Estimates, from a fitted model

For each compound: ML-estimated melting point [kelvin]; ML-estimated heat of formation [eV/atom]
Au5Pt | 1300 0.01
Ga2SnTe4Se4 | 920 -0.39
R-3 K8PbO6 | 1100 -1.44
PbNa8S6 | 1100 -1.11
R-3m Nb3Y | 1900 0.00
HoSbO4 | 2100 -2.70
MoRb2Cl6 | 810 -1.69
ScNdP2Se6 | 1200 -1.09
Sr2SiPt2Se8 | 1200 -0.94
Ca5Al2O8 | 2200 -3.37
R3 BaSiIn2S6 | 1300 -1.19
PrK3H6 | 960 -0.43
KHgPSe4 | 790 -0.55
In2Rh3 | 1600 -0.37
Sn2V2Se7 | 1100 -0.61
TiInPt | 1600 -0.70
La0.9Sc0.1B5O9 | 1400 -2.98
Lu3Hg2As2Pd10Rh6 | 1500 -0.56
CoTi2F10 | 770 -3.23
Rb3ZnCl5 | 790 -2.07
LuDyO3 | 2600 -3.88
SrFe2Te2O8 | 1300 -1.76
LiTb4GeSe4N3 | 1700 -1.66
InRb2NaF6 | 1300 -3.01